{"formula": "LaFe3Te3Au3SeO19", "sg": "I-4", "xc": "ML-r²SCAN", "electron effective mass along c [m0]": 3.6}
{"formula": "FrVFe6P3HO17", "sg": "P-1", "xc": "ML-r²SCAN+U shifted to the HSE06 gap", "direct absorption edge (α = 1 μm⁻¹) [eV]": 2.84}
{"formula": "Sr3Co(ON)3", "sg": "P63/m", "case": "(0001) slab, from the bulk band edges", "xc": "ML-HSE", "EA [eV]": 1.76}
{"formula": "BaMo3O7F3", "sg": "R-3m", "xc": "ML-r²SCAN", "total magnon bandwidth W_mag [meV]": 289}
{"formula": "K2EuSrSb2", "sg": "Pmc21", "xc": "ML-r²SCAN+rVV10 shifted to the HSE06 gap", "coefficient of direct absorption for 589 nm light [per μm]": 9.2}
{"formula": "Nb6Zn9Co2Rh3", "sg": "Amm2", "xc": "ML-r²SCAN", "vibrational zero-point energy [meV/atom]": 30.9}
{"formula": "MoPd2Pt6", "sg": "Amm2", "xc": "ML-r²SCAN", "400–700 nm absorption cross section per volume of a sphere in water in the small-particle limit [μm²/μm³]": 9.2}
{"formula": "Ag4FeRuO6", "sg": "C2", "xc": "ML-r²SCAN+U", "net spin moment [Bohr magnetons per atom]": 0.001}
{"formula": "MgSnO3", "sg": "R-3", "case": "Fe on Mg's site, in the growth that favours it most", "xc": "ML-r²SCAN with HSE06 band edges", "remark": "further charges may be stable", "formation energy (charge 0, Fermi level at VBM) [eV]": 0.47}
{"formula": "Sc6MgZr", "sg": "P4/mmm", "xc": "ML-r²SCAN", "remark": "probably metallic, and in good metals electrons carry most of the heat", "κph,min [W/m·K]": 0.750}
{"formula": "Li2Al3NO8", "sg": "Cm", "xc": "ML-HSE", "estimated band gap in the presence of spin-orbit coupling [eV]": 4.44}
{"formula": "CaYSc", "sg": "P3m1", "xc": "ML-r²SCAN", "reflectance at a wavelength of 550 nm [%]": 57.0}